Properties predicted by machine learning for known or invented materials.

[ML-r2SCAN meta-GGA] Ag8 Ca1 Ge2 Sn2 Sr1 (P-6m2, no. 187): root-mean-square Fermi velocity = 6.70 ×10⁵ m/s
[ML-r2SCAN meta-GGA] Eu2Mn2In4RhAu3 (R3): root-mean-square Fermi velocity = 3.09 ×10⁵ m/s
[ML-r2SCAN meta-GGA] Ga3 In2 Pt3 Rh2 Ru10 Sc20 (Pm, no. 6): root-mean-square Fermi velocity = 3.84 ×10⁵ m/s
[ML-r2SCAN meta-GGA] Y2HfRuC3 (P4mm): root-mean-square Fermi velocity = 3.45 ×10⁵ m/s